Surrogate-model predictions

Crystal; Symmetry; System; Functional; Remark; Result
α-GaN; -; Te on N's site next to interstitial F; ML-HSE06; -; fixed-charge binding energy for Te_N(+2) + F_i(+1) → Te_N–F_i(+3) 0.94 eV
bixbyite Sc2O3; -; complex of aluminum replacing a scandium atom and a strontium atom occupying a scandium site; surrogate HSE06; shallow levels aren't counted; transition level for +1/0 relative to the VBM 0.79 eV
zinc-blende GaAs; -; In replacing a Ga atom paired with a Si atom occupying an As site; estimated HSE06; -; binding energy at E_F = the valence band's top -0.04 eV
cubic Y2O3; Ia-3; K_Y-S_O pair; ML-estimated HSE06; -; pair binding energy (K_Y(-2) + S_O(0) → K_Y–S_O(-2)) 0.44 eV
litharge-type SnO; -; interstitial Hf atom carrying total charge +2; surrogate HSE06; -; energy barrier for diffusion (excluding formation) 1.51 eV
ferroelectric orthorhombic HfO2; -; complex of substitutional Lu on the Hf sublattice and Si replacing a Hf atom; ML-predicted HSE06; -; binding energy of the pair in charge state 0 0.39 eV
wurtzite AlN; P63mc; complex of the N vacancy and the N vacancy at nearest-neighbour separation; ML-estimated HSE06; -; pair binding energy (v_N(+1) + v_N(+1) → v_N–v_N(+2)) -0.35 eV
wurtzite BeO; -; vacancy of Be next to interstitial Cl; ML-HSE06; shallow levels aren't counted; thermodynamic charge transition level (0/-1) from the valence band 2.34 eV